| formula | space group | functional | result |
|---|---|---|---|
| NaErF4 | P3 | ML-HSE06 | high-frequency relative permittivity 2.23 |
| MgCd2Ga8As8S3 | R-3m | ML-r²SCAN | high-frequency relative permittivity 10.0 |
| LiAlSnCl6 | P21/c | ML-r²SCAN | high-frequency dielectric constant ε_∞ (r2SCAN) 3.08 |
| Li3Sc3ZrSe8 | R-3m | ML-r²SCAN | high-frequency dielectric constant ε_∞ (r2SCAN) 7.47 |
| Gd3B2F15 | P-1 | ML-HSE06 | high-frequency relative permittivity 2.12 |
| Rb2La2IrO7 | R-3c | ML-HSE06 | high-frequency relative permittivity 4.44 |
| Ag2ScAlO4 | P-3m1 | ML-HSE06 | high-frequency relative permittivity 4.83 |
| Rb3CeSc2Te6 | C2/m | ML-HSE06 | high-frequency relative permittivity 5.62 |